{"compound": "Ti4Mn3Cu", "space_group": "P4/mmm, no. 123", "method": "ML-r²SCAN", "interband ε2 (0.75 eV)": 47.1}
{"compound": "Y9ZnIn6Ir6Rh2", "space_group": "C2/m, no. 12", "method": "ML-r²SCAN", "interband ε2 (0.75 eV)": 48.7}
{"compound": "Y2LaHfP4", "space_group": "P2/m, no. 10", "method": "ML-r²SCAN", "interband ε2 (0.75 eV)": 1.49}
{"compound": "Y3RuBi", "space_group": "Cccm", "method": "ML-r2SCAN+rVV10", "interband ε2 (0.75 eV)": 26.2}